Surrogate-model predictions

ML-estimated r²SCAN+rVV10 gives cubic BaSnO₃ (110)/tetragonal LaOF (100) a work of separation of 1.78 J/m^2.
ML-estimated r²SCAN+rVV10 predicts that Pm-3m TiRu(110) on P42/mnm MgH2(110) (remark: this method failed a lab check: work of separation) has a work of separation of 2.31 J/m^2.
ML-estimated r²SCAN+rVV10 predicts that Cmcm Pd3Te2(010) on F-43m ZnSe(100) (remark: this method failed a lab check: work of separation) has a work of separation of 0.86 J/m^2.
ML-estimated r²SCAN+rVV10 gives tetragonal MnPd (001)/CsCl-type VTc (100) a work of separation of 4.78 J/m^2.
ML-estimated r²SCAN+rVV10 predicts that Cmcm SrSn(001) on Pm-3m YbHg(100) has a work of separation of 1.44 J/m^2.
ML-estimated r²SCAN+rVV10 gives P4/mmm BaNb4O6(001) on P-62m TaN(10-11) a work of separation of 1.89 J/m^2.
ML-estimated r²SCAN+rVV10 gives cubic Nb₃Pt (111)/monoclinic V₂O₅ (001) (remark: this method failed a lab check: work of separation) a work of separation of 4.12 J/m^2.
ML-estimated r²SCAN+rVV10 gives Fm-3m NaCl(110) on Fm-3m KF(100) a work of separation of 0.35 J/m^2.
ML-estimated r²SCAN+rVV10 gives a film of Ce (001) on Si-terminated La₂SiO₅ (010) (remark: this method failed a lab check: a work of adhesion's change between two substrates) a work of separation of 1.15 J/m^2.
ML-estimated r²SCAN+rVV10 predicts that orthorhombic AlInN₂ (100) [wurtzite (11-20)]/tetragonal AlGaAs₂ (112) [zincblende (110)] has a work of separation of 1.52 J/m^2.
ML-estimated r²SCAN+rVV10 predicts that 3C-Ag (100)/Cu3Au-type NbIr₃ (110) has a work of separation of 3.41 J/m^2.
ML-estimated r²SCAN+rVV10 gives P63mc Ru7B3(11-20) on F-43m CdTe(110) (remark: this method failed a lab check: work of separation) a work of separation of 1.93 J/m^2.